Approximate values from a learned model (not simulated directly):

Ta2Nb5Pt in I4/mmm was studied in ML-r²SCAN, where its K$_0$ equals 205 GPa.